Surrogate-model predictions for materials that may not exist (not first-principles results)

MnAl4O7 (C2/c), (110) surface, from the bulk band edges
functional: ML-DFT-r2SCAN
IP: 5.44 eV

I2 Mg3 Si1 (Fddd), (001) surface plane, from the bulk band edges
functional: ML-DFT-HSE06
IP: 4.79 eV

ordered Ba0.75Sr0.25V2SnO7 (Pc), (102) surface plane, from the bulk band edges
functional: ML-DFT-HSE06
IP: 6.49 eV

La2Na4P6O18·2H2O (P-1), (100) surface plane, from the bulk band edges
functional: ML-DFT-HSE06
IP: 8.11 eV

Ba1 O7 Zr3 (P212121), (011) surface plane, from the bulk band edges
functional: ML-DFT-HSE06
IP: 6.81 eV

La2 O6 Sn1 Zn1 (R-3), (11-1) surface plane, from the bulk band edges
functional: ML-DFT-HSE06
IP: 5.81 eV

Na2TeO4·8H2O (P-1), (111) surface plane, from the bulk band edges
functional: ML-DFT-HSE06
IP: 7.45 eV

Bi1 Ga1 O7 Sr1 Zn3 (P63mc), (10-10) surface plane, from the bulk band edges
functional: ML-DFT-HSE06
IP: 6.10 eV

Ni1 O6 Sr2 Te1 (Fm-3m), (110) surface plane, from the bulk band edges
functional: ML-DFT-HSE06
IP: 7.46 eV

Bi1 Ce2 S6 Tl3 (C2/m), (11-1) surface plane, from the bulk band edges
functional: ML-DFT-HSE06
IP: 4.76 eV

ordered In0.5Ga0.25Al0.25P (Pc), (10-2) surface plane, from the bulk band edges
functional: ML-r2SCAN+rVV10
IP: 5.49 eV

Gd3 Lu5 O12 (R-3), (10-11) surface plane, from the bulk band edges
functional: ML-DFT-HSE06
IP: 6.19 eV

As1 In2 P1 Sr1 (P21/m), (100) surface plane, from the bulk band edges
functional: ML-DFT-r2SCAN
IP: 4.07 eV

Ag1 Ca1 P1 (P63/mmc), (0001) surface plane, from the bulk band edges
functional: ML-DFT-r2SCAN
IP: 1.72 eV

Bi2 K1 S4 (P2/m), (001) surface plane, from the bulk band edges
functional: ML-DFT-r2SCAN
IP: 3.19 eV

Cr1 Ga1 O3 (R-3), (0001) surface plane, from the bulk band edges
functional: ML-r2SCAN+U
IP: 5.96 eV

In2CaF5·H2O (Cmcm), (023) surface plane, from the bulk band edges
functional: ML-DFT-HSE06
IP: 5.49 eV

Ca1 F1 Ga1 O4 Sr2 (P1), (1-11) surface plane, from the bulk band edges
functional: ML-DFT-r2SCAN
IP: 5.35 eV

Bi2 Sr3 Te6 (I4/mmm), (001) surface plane, from the bulk band edges
functional: ML-DFT-HSE06
IP: 5.21 eV

Ba2 Fe1 O4 (Pnma), (011) surface plane, from the bulk band edges
functional: ML-DFT-HSE06
IP: 4.82 eV

O8 Rb2 Te2 (P-1), (001) surface plane, from the bulk band edges
functional: ML-DFT-HSE06
IP: 6.33 eV

ordered K0.5Rb0.5CrS2O8 (C2/c), (010) surface plane, from the bulk band edges
functional: ML-DFT-HSE06
IP: 7.82 eV

ordered SnBaAs1.5P0.5 (C2), (100) surface plane, from the bulk band edges
functional: ML-DFT-HSE06
IP: 4.34 eV

Ba1 Mg2 O7 Ti2 (Imm2), (112) surface plane, from the bulk band edges
functional: ML-DFT-HSE06
IP: 6.61 eV

neodymium gallium garnet (Nd3Ga5O12), (110) surface plane, from the bulk band edges
functional: ML-DFT-HSE06
remark: 4f levels left out
IP: 7.65 eV

ordered Ba0.5Ca0.5Cd2Sb2 (P-43m), (100) surface plane, from the bulk band edges
functional: ML-DFT-r2SCAN
IP: 3.72 eV

Pb1 S4 Si1 Sr1 (P21/m), (001) surface plane, from the bulk band edges
functional: ML-DFT-HSE06
IP: 5.37 eV

Cl9 Mo2 Rb3 (P63/mmc), (10-10) surface plane, from the bulk band edges
functional: ML-r2SCAN+U+rVV10
IP: 5.94 eV

F6 Mn1 Ti1 (R-3), (12-32) surface plane, from the bulk band edges
functional: ML-DFT-HSE06
IP: 8.64 eV

Ca2SiTe2S2 (P21/m), (10-1) surface, from the bulk band edges
functional: ML-DFT-HSE06
IP: 4.61 eV

Ir3 La1 O6 (C2/m), (11-1) surface plane, from the bulk band edges
functional: ML-DFT-r2SCAN
IP: 4.83 eV

Cu1 H4 N8 O2 W2 (P-1), (01-1) surface plane, from the bulk band edges
functional: ML-r2SCAN+rVV10
IP: 6.19 eV